{"compound": "NaLi3As12O32", "space_group": "Imm2", "method": "ML-r2SCAN", "remark": "without LO-TO splitting", "highest-frequency Γ mode without LO–TO splitting [cm-1]": 959}
{"compound": "SmTi2BiO7", "space_group": "Pnna", "method": "ML-r2SCAN", "bulk modulus [GPa]": 143}
{"compound": "Rb3TaTe4", "space_group": "I-43m", "system": "neutral vacancy on the tellurium sublattice (V_Te), Te-rich chemical potentials", "method": "ML-r2SCAN", "formation energy [eV]": 3.15}
{"compound": "Pr2Ti2O5Se2", "space_group": "I4/mmm", "method": "ML-r2SCAN", "remark": "without LO-TO splitting", "highest-frequency Γ mode without LO–TO splitting [cm-1]": 863}
{"compound": "interface of β-(In0.25Ga0.75)2O3 with β-(Al0.75In0.25)2O3, coherently strained to (010)-oriented β-Al1.25Ga0.75O3", "method": "an ML model of a dielectric-dependent hybrid + spin-orbit coupling", "remark": "this method failed a lab check", "valence band offset of the first layer with respect to the second layer [eV]": 0.31}
{"compound": "CsCa12Pt3Au6", "space_group": "P4/nmm", "method": "ML-r²SCAN+rVV10", "free-carrier plasma frequency [eV]": 2.64}
{"compound": "HgBe3Te4", "space_group": "P-43m", "method": "ML-r²SCANh", "estimated band gap Eg [eV]": 2.18}
{"compound": "ScCrO3", "space_group": "Pnma", "method": "ML-r²SCAN+U and HSE06", "electronic dielectric constant": 4.86}